Estimates for ideal, clean interfaces

At the ML-r2SCAN+rVV10 level, the GaP(110)/BaSb2O6(10-11) interface shows a work of separation W_sep of 0.9 J/m^2.
At the ML-r2SCAN+rVV10 level, the Ni3Sn4(20-1)/K3OI(100) interface (remark: this method failed a lab check: work of separation) shows a work of separation W_sep of 1.3 J/m^2.
At the ML-r2SCAN+rVV10 level, P21/m TaS3(10-2) on P63mc ZnO(10-10) (remark: this method failed a lab check: work of separation) shows a work of separation W_sep of 0.6 J/m^2.
At the ML-r2SCAN+rVV10 level, the AlSb(111)A/InAs(111)A interface shows a work of separation W_sep of 1.5 J/m^2.